At the ML-r2SCAN level, tetragonal ordered Mg0.5Zn0.5S in I-42d shows a highest long-wavelength LO phonon frequency ωLO of 407 1/cm.

According to ML-r2SCAN, tetragonal La1 Ni5 Pt2 in I4/mmm has an imaginary dielectric function ε2 (interband only) at 5 eV of 7.55.

At the ML-r2SCAN+rVV10 level, germanium-arsenic-selenium glass (26 at.% Ge, 48 at.% As and 26 at.% Se) (remark: a learned potential made the glass) shows an average CN of 3.0.

According to ML-r2SCAN+rVV10 with HSE06 band edges, Cm AlGa3N4(010) [wurtzite (11-20)] on I-42d CuInTe2(110) has an electron barrier from CuInTe2 into AlGa3N4 of 1.26 eV.